Estimates for ideal, clean interfaces

crystal	method	remark	result
P4/nmm LiOH(001) on I-42d SiO2(001)	estimated r2SCAN+rVV10	-	interface separation energy 2.11 J/m²
Ce(001) on KBr(110) (rock salt structure)	estimated r2SCAN+rVV10	this method failed a lab check: a work of adhesion's change between two substrates	work of interfacial separation per unit area 0.46 J/m²
Cmc21 BaZnF4(010) on Fd-3m Mg2GeO4(110)	estimated r2SCAN+rVV10	-	interface separation energy 1.07 J/m²
P4/nmm NaMgAs(101) on Imma Zn2SnO4(001) [spinel (100)]	estimated r2SCAN+rVV10	-	interface separation energy 1.74 J/m²
Pnma HfSi(110) on P63/mmc Ru(10-11)	estimated r2SCAN+rVV10	-	interface separation energy 4.39 J/m²
CaZnF4(001) [I41/a] on a Bi2Te3(0001) [R-3m] substrate	estimated r2SCAN+rVV10	-	interface separation energy 0.28 J/m²
Fm-3m HfO2(110) on I-43d Sc4C3(110)	estimated r2SCAN+rVV10	-	interface separation energy 3.62 J/m²
Nb5B6(010) [Cmmm] on a NbRu(101) [P4/mmm] substrate	estimated r2SCAN+rVV10	-	interface separation energy 4.56 J/m²
NbC(100) [Fm-3m] on an InS(010) [Pnnm] substrate	estimated r2SCAN+rVV10	this method failed a lab check: work of separation	interface separation energy 1.08 J/m²
Na(100) [Im-3m] on a TiS2(0001) [P-3m1] substrate	estimated r2SCAN+rVV10	this method failed a lab check: work of separation	interface separation energy 1.33 J/m²
Fm-3m HfN(100) on Pa-3 MgSe2(110)	estimated r2SCAN+rVV10	this method failed a lab check: work of separation	interface separation energy 2.11 J/m²
CaTi2O4(001) [Cmcm] on a Bi(01-12) [R-3m] substrate	estimated r2SCAN+rVV10	-	interface separation energy 1.23 J/m²
Y3Ge4(001) [Cmcm] on an InPO4(011) [Cmcm] substrate	estimated r2SCAN+rVV10	this method failed a lab check: work of separation	interface separation energy 1.89 J/m²
ThNi2(10-10) [P6/mmm] on a Cu(111) [Fm-3m] substrate	estimated r2SCAN+rVV10	-	interface separation energy 3.2 J/m²
Y3Ge5(001) [Fdd2] on a TmMg(110) [Pm-3m] substrate	estimated r2SCAN+rVV10	-	interface separation energy 2.33 J/m²
Ca(111) deposited on HfGeO4(001) (scheelite type)	estimated r2SCAN+rVV10	this method failed a lab check: a work of adhesion's change between two substrates	work of interfacial separation per unit area 3.19 J/m²